CaYLaSe4 (C222) by ML-r²SCAN and r²SCAN+rVV10 → high-frequency dielectric constant 6.57
Li2ZnSnO4 (Pc) by ML-r2SCAN → incompressibility 83 GPa
crystalline WN gate electrode on SiO2 by ML-r2SCAN (remark: a learned potential made the glass) → unrelaxed work of adhesion 1.08 J/m²
CoNb8P9 (P-6m2) by ML-r2SCAN → predicted electronic band gap 0.00 eV